Learned estimates of DFT results for real and hypothetical materials (not first-principles results).

When MgCu6Al6 (space group Immm, orthorhombic) is calculated with ML-DFT-r2SCAN, the Weiss temperature θW is 83 K.